# Predictions of a model fitted to DFT for known or invented materials

Task: estimate the ML-r2SCAN result for the (101̄4) surface of rhombohedral KBiO₂ (space group No. 166) (from the bulk band edges).
Answer: ionisation energy 3.94 eV

Q: What does ML-r2SCAN give for the (1 1 0) surface of orthorhombic YAuO₃ (space group No. 57) (from the bulk band edges)?
A: The ionisation energy is 5.75 eV.

Q: What does ML-r2SCAN give for the (1 0 0) surface of monoclinic Ba₂Ti₃Se₈ (space group No. 12) (from the bulk band edges)?
A: The ionisation energy is 2.83 eV.

Q: What does ML-r²SCAN+U give for the (11-1) surface of Cs2NaCuF6 (space group C2/m) (from the bulk band edges)?
A: The ionisation energy is 6.54 eV.

Q: What does ML-r2SCAN give for the (0 1 1) surface of monoclinic MgMoO₄ (space group No. 13) (from the bulk band edges)?
A: The ionisation energy is 7.11 eV.

Q: What does ML-HSE06 give for the (011̄2) surface of rhombohedral NiHfO₃ (space group No. 148) (from the bulk band edges)?
A: The ionisation energy is 6.77 eV.

Q: What does ML-HSE06 give for the (0 1 0) surface of triclinic FeSn₆H₂O₄N₂·2H₂O (space group No. 2) (from the bulk band edges)?
A: The ionisation energy is 4.55 eV.

Q: What does ML-HSE06 give for the (0 0 1) surface of monoclinic Sb₄(I₂Se₆)₃ (space group No. 14) (from the bulk band edges)?
A: The ionisation energy is 5.95 eV.

Q: What does ML-r²SCAN+rVV10 give for the (100) surface of ZnBe2SeS2 (space group Cmc21) (from the bulk band edges)?
A: The ionisation energy is 6.43 eV.

Task: estimate the ML-r²SCAN+rVV10 result for the (0 0 1) surface of tetragonal GdOF (space group No. 129) (from the bulk band edges).
Answer: ionisation energy 7.32 eV

Q: What does ML-HSE06 give for the (1 0 0) surface of hafnon (HfSiO₄) (from the bulk band edges)?
A: The ionisation energy is 9.13 eV.

Q: What does ML-HSE06 give for the (0001) surface of trigonal CaCd₂Sb₂ (space group No. 164) (from the bulk band edges)?
A: The ionisation energy is 4.22 eV.